Q: What does ML-DFT (r2SCAN) give for aluminum containing dissolved cadmium at 400 kelvin?
A: The intergranular segregation free energy is -0.40 eV.

Q: What does ML-DFT (r2SCAN) give for Sn in Cu at 700 K?
A: The intergranular segregation free energy is -0.61 eV.

Q: What does ML-DFT (r2SCAN) give for copper containing dissolved fluorine at 850 kelvin?
A: The intergranular segregation free energy is -0.90 eV.

Task: estimate the ML-DFT (r2SCAN) result for copper containing dissolved thallium at 750 kelvin.
Answer: intergranular segregation free energy -0.73 eV

Task: estimate the ML-DFT (r2SCAN) result for nickel containing dissolved tantalum at 800 kelvin.
Answer: intergranular segregation free energy -0.50 eV

Task: estimate the ML-DFT (r2SCAN) result for copper containing dissolved rhenium at 750 kelvin.
Answer: intergranular segregation free energy -0.26 eV

Q: What does ML-DFT (r2SCAN) give for nickel containing dissolved magnesium at 550 kelvin?
A: The intergranular segregation free energy is -0.58 eV.

Task: estimate the ML-DFT (r2SCAN) result for In in Rh at 650 K.
Answer: intergranular segregation free energy -0.53 eV